Predictions of a model fitted to DFT (not simulated directly):

ML-HSE06 with spin–orbit coupling gives the junction between GaAs and Al0.1875Ga0.8125As0.875P0.125, (001) orientation, at the in-plane lattice constant of AlP (remark: this method failed a lab check) a valence band lineup (GaAs measured from Al0.1875Ga0.8125As0.875P0.125) of 0.20 eV.